# ML estimates for known or invented materials (not simulated directly)

Calculations on Sr7W4O19 (C2/m) with ML-r²SCAN yield a mean linear thermal expansion at 300 K of 12.2 ppm/K.

With ML-r2SCAN, quasi-harmonic to first order, we obtain for Hf9Bi2H5 (P4mm) a mean linear thermal expansion at 300 K by r2SCAN of 8.5 10⁻⁶/K.

Calculations on Gd2AlTe (Cmcm) with ML-r2SCAN+rVV10, quasi-harmonic to first order yield a mean linear thermal expansion at 300 K by r2SCAN of 11.3 10⁻⁶/K.

With ML-r2SCAN, quasi-harmonic to first order, we obtain for RaNiP4O12 (C2) a mean linear thermal expansion at 300 K by r2SCAN of 9.4 10⁻⁶/K.